Estimates, from a fitted model

# ML-estimated refractive index n; ML-estimated dielectric constant; ML-estimated characteristic Debye temperature [kelvin]; ML-estimated thermal conductivity [W/m·K]
CeFeOS2 is 3.14, 22, 310, 2.47
HgSe3Ti is 3.51, 34, 180, 0.64
Zn2InAsO6 is 1.90, 11, 420, 4.59
Rb0.8Cs0.2InI4 is 1.94, 6.4, 97, 0.377
AlF3I2N2Pb is 1.97, 10, 160, 0.96
K1.4Rb0.6NaTiF6 is 1.39, 6.7, 340, 1.26
Ca3(ClO4)2 is 1.59, 7.4, 370, 1.98
potassium thioarsenate (K3AsS4) [Pnma, #62] is 1.88, 7.8, 200, 1.18
H12O14Se2Tl2Zn [P2_1/c, #14] is 1.64, 7.2, 230, 0.78
Te0.06PdSe1.94 is 4.24, 20, 200, 6.8
BrLiO3 is 1.71, 6.6, 320, 1.43
Cs2CuBr4(H2O)2 is 1.72, 5.6, 150, 0.77
NaAl0.99Co0.01S2O8 is 1.55, 6.0, 500, 3.50
Na0.21Ag1.79MoO4 is 2.14, 10, 210, 0.77
Cr0.7Fe0.3Si2 is 4.98, 43, 760, 7.0
HgC1.9Be0.1N2 is 1.65, 6.1, 140, 1.83
AlH2NaO5Ta is 1.76, 9, 460, 2.02
PdOSe [R3m] is 3.74, 14, 230, 6.5
Al2Ca3O12Ti3 is 2.05, 27, 720, 4.24
Al2Cr3Si3O12 is 1.86, 10, 760, 4.74
C2Na2O6Sr is 1.57, 7.4, 390, 1.43
FeAl0.05Mn0.01Ge0.96H6O6 [P4_2/n, #86] is 1.70, 9, 500, 2.22
Ba3Ca5F26Pd2Sr3 is 1.47, 6.8, 360, 1.67
Cd3Ge3O12Rh2 is 2.15, 11, 400, 3.66